Estimated by a model fitted to DFT

We ran ML-predicted r²SCAN+rVV10 on the Pbam Y₄C₅ (010)/R3̄m LiPb (101̄1) interface and found that its work of separation is 1.5 J m-2.
We ran ML-predicted r²SCAN+rVV10 on AgMg (110)/silica (110) (rutile type) (remark: this method failed a lab check: a work of adhesion's change between two substrates) and found that its work of separation is 1 J m-2.
When the I4/mcm pentavanadium trisilicide (110)/Fm3̄m germanium telluride (110) interface is calculated with ML-predicted r²SCAN+rVV10 (remark: this method failed a lab check: work of separation), the work of separation is 2.6 J m-2.
We ran ML-predicted r²SCAN+rVV10 on P4/mmm NbRu(110) on P63/mmc Zr2InN(0001) and found that its work of separation is 4.5 J m-2.